Predictions of a model fitted to DFT for real and hypothetical materials

ML-r²SCAN+rVV10 run on trigonal CaCd2As2(0001) deposited on orthorhombic strontium hydride (001) finished: interface dipole = 1.48 eV
ML-r²SCAN+U shifted to the HSE06 gap run on Ni2ZrSnO6 (R3) finished: birefringence at long wavelengths = 0.0230